crystalline Pt3Ru on amorphous HfO2
functional: ML-DFT (r2SCAN)
remark: a learned potential made the glass; this method failed a lab check
metal gate effective work function: 5.18 eV

a-Al₂O₃ with a Ru₃Si metal gate
functional: ML-DFT (r2SCAN)
remark: a learned potential made the glass; this method failed a lab check
metal gate effective work function: 4.49 eV

a-SiO₂ with a crystalline TaWN₂ metal gate
functional: ML-DFT (r2SCAN)
remark: a learned potential made the glass; this method failed a lab check
metal gate effective work function: 4.77 eV

a-HfO₂ with a Mg₃Be metal gate
functional: ML-DFT (r2SCAN)
remark: a learned potential made the glass; this method failed a lab check
metal gate effective work function: 3.31 eV